Estimates for ideal, clean interfaces

hexagonal YSi$_2$(10$\bar{1}$1)/ScPt$_3$(110) stack by ML-estimated r²SCAN+rVV10 -> work of separation (WoS) 4.1 J/m^2
LaSe(100)/ScSe(100) stack by ML-estimated r²SCAN+rVV10 -> work of separation (WoS) 0.59 J/m^2
PaN(100)/rhombohedral Al$_2$O$_3$(01$\bar{1}$2) stack by ML-estimated r²SCAN+rVV10 (remark: this method failed a lab check: work of separation) -> work of separation (WoS) 2.23 J/m^2
HfB$_2$(11$\bar{2}$0)/ZrNi$_3$(0001) stack by ML-estimated r²SCAN+rVV10 -> work of separation (WoS) 4.46 J/m^2
Fe(110)/Ti$_6$Ge$_5$(011) stack by ML-estimated r²SCAN+rVV10 -> work of separation (WoS) 3.98 J/m^2
P4/nmm SrHCl(001) on I-42d CuInTe2(001) by ML-estimated r²SCAN+rVV10 -> work of separation (WoS) 0.15 J/m^2
SrO(001)/Co(0001) interface by ML-estimated r²SCAN+rVV10 (remark: this method failed a lab check: a work of adhesion's change between two substrates) -> interfacial cleavage energy 1.03 J/m^2
F-43m ZnTe(111)A on P-3c1 Mg4Nb2O9(0001) by ML-estimated r²SCAN+rVV10 -> work of separation (WoS) 0.58 J/m^2